## amorphous bismuth titanium oxynitride (Bi0.59Ti0.41O0.925N0.52)
ML-r2SCAN+rVV10 results
remark: a learned potential made the glass
mass density: 7.0 g cm⁻³